{"formula": "TaSiTePt", "sg": "P2₁/c", "case": "(100) slab", "xc": "ML-RPBE", "ΔE_S (RPBE) [eV]": 0.59}